Read every value below as a machine-learned estimate of what the stated method would give, not as a calculation or measurement. Some random noise has been added.

We consider a monovacancy with one Te and three Bi substituted in its first shell in Si, for which the ML-estimated DFT-HSE06 overall cluster binding energy (all species neutral, positive when more stable than the fully separated parts) is 7.8 eV.
In the ML-estimated r2SCAN+rVV10 description of Mo(110) on Ru-terminated RuSi(111) with 5.1 atoms of Cr per square nanometre between them (remark: this method has passed no lab check, and failed one on pairs that react), the work of separation (relaxed separated slabs minus the joined interface, per unit area, with the impurity on its preferred side) is 5.0 J m⁻².
According to ML-estimated r2SCAN+rVV10, the interfacial work of separation (both surfaces relaxed, impurity retained by the one that binds it more strongly) for a film of Re(0001) on WO₃(010) with 9.0e14 Si atoms per square centimetre at the interface (remark: this method failed a lab check: a work of adhesion's change between two substrates) equals 1.06 J m⁻².
In this work, the overall binding energy for the vacancy-centred Te2As2V cluster in silicon-I (remark: all defects neutral) at the ML-estimated DFT-HSE06 level is 9.3 eV.
ML-estimated DFT-HSE06 puts the complex binding energy (positive means attraction) for neutral defects for a H–Fe defect pair (H$_{\mathrm{i}}$–Fe$_{\mathrm{Si}}$) in zinc-blende Si$_{0.5}$Ge$_{0.5}$ (atomically ordered alloy) at about 2.2 eV.
For the binding energy for neutral pair from neutral constituents (positive = bound) for Ru on Ge's site next to Sb on Si's site in zinc-blende SiGe (F-43m, an ordered alloy), the ML-estimated DFT-HSE06 value is 1.3 eV.
Note that the ML-estimated DFT-HSE06 E<sub>bind</sub> (neutral pair from neutral constituents, positive means attraction) for a defect pair of a substitutional Pt impurity at the Ge site and a substitutional Sr impurity at the Si site in zinc-blende Si<sub>0.5</sub>Ge<sub>0.5</sub> (F-43m, an ordered alloy) is 1.4 eV.
The ML-estimated DFT-HSE06 number for the interstitial binding energy (relative to the existing neutral cluster and a distant neutral interstitial, positive if bound) of the vacancy-dopant cluster Mg2V in diamond-cubic Ge (Fd-3m) after capturing an extra W atom between lattice sites is 2.33 eV.
At the ML-estimated DFT-HSE06 level, the binding energy of the complex for neutral defects (positive = bound) for a defect pair of Nb in an interstitial position and Zr in an interstitial position in α-germanium is 1.45 eV.
System: a F dopant on a Si site next to a Cr dopant on a Ge site in zinc blende Si0.5Ge0.5 (F-43m, no. 216, long-range-ordered alloy); functional: ML-estimated DFT-HSE06; binding energy (positive if they attract) (between neutral defects): 2.23 eV.
In the ML-estimated DFT-r2SCAN description of substitutional Zn on the Si site at the junction of YIr (relaxed from COD 1523282) and Si(100) (remark: an idealized interface), the interface segregation energy (lowest-energy interface site minus semiconductor bulk site) is -1.8 eV.
Next is a single Cu interstitial at the plane of contact between ScP (relaxed from COD 2310238) and Si(100) (remark: an idealized interface), where ML-estimated DFT-r2SCAN puts the dopant segregation energy at about -0.6 eV.
[ML-estimated DFT-HSE06] The interstitial-to-cluster binding energy for Fe at an interstitial site bound to the dopant-decorated vacancy P4V in Si (remark: all defects neutral) is 2.73 eV.
Within the ML-estimated DFT-r2SCAN approximation, the segregation energy (dopant energy at the best interface site minus that inside the semiconductor) for one S atom in place of a host Si atom in the interfacial region of Si₀.₆Ca₀.₄O₁.₁₆N₀.₂₉/SiGe(100) (remark: an idealized interface; a learned potential made the glass) takes the value -1.1 eV.
ML-estimated DFT-r2SCAN | Pt(111) on corundum-type Al₂O₃(0001) with an amount of Cl equivalent to 3/4 ML between them (remark: not checked against measurements) | relaxed work of adhesion | 0.4 J m⁻²
ML-estimated r2SCAN+rVV10 predicts the work of separation for Ag(001) on TiN(110) with S at an areal density of 13.2 nm^-2 between them (remark: this method has passed no lab check, and failed one on pairs that react) to be about 0.88 J m⁻².
As for the complex formed by substitutional molybdenum and substitutional molybdenum (MoGe–MoGe) in diamond-cubic germanium (#227), the E$_{b}$ for neutral pair from neutral constituents (> 0 is attractive) with ML-estimated DFT-HSE06 comes out at 1.3 eV.
Our ML-estimated DFT-r2SCAN estimate of the segregation energy (best interface site versus semiconductor bulk, negative values favour pile-up) for a single Ga atom replacing Si at the buried interface of PtGe-covered Si(111) (remark: an idealized interface) is -0.8 eV.
